Compound & Space group & System & Theory & Remark & Result \\
\hline
monoclinic Zr$_{6}$Nb$_{2}$O$_{17}$ & C2 & - & ML-DFT-r2SCAN & - & valence-band hole effective mass 4 m0 \\
tetragonal AgCd$_{2}$ScS$_{4}$ & I-42m & Sc-on-Cd antisite & ML-DFT-HSE06 & further charges may be stable & E(+1/0) - E$_{VBM}$ 2.4 eV \\
a-TeO$_{2}$–TiO$_{2}$–Bi$_{2}$O$_{3}$–PbO (39.3 mol% TeO$_{2}$, 31.5 mol% TiO$_{2}$, 12.4 mol% Bi$_{2}$O$_{3}$, 16.9 mol% PbO) & - & - & ML-r2SCAN+rVV10 & a learned potential made the glass & gravimetric density 6.3 g/cm3 \\
cubic V$_{6}$InGe & Pm-3 & - & ML-DFT-r2SCAN & - & orientation-averaged linear expansion coefficient α(300 K) 10 ×10⁻⁶ K⁻¹ \\
BaGa2Si2O8 & P21/c & - & ML-DFT-r2SCAN & - & shear modulus 32 GPa \\
ZrPtSi & Pnma & - & ML-DFT-r2SCAN & without LO-TO splitting & maximum zone-center phonon frequency (no LO-TO splitting) 395 cm^-1 \\
rhombohedral Tl$_{2}$Pb(TeO$_{4}$)$_{2}$ (11-20) & R-3m & from the bulk band edges & ML-DFT-HSE06 & - & E$_{vac}$ − E$_{VBM}$ 7.3 eV \\
monoclinic Rb$_{3}$Ce$_{2}$BiSe$_{6}$ & C2/m & - & ML-r2SCAN+rVV10 & - & effective mass of electrons 17 m0 \\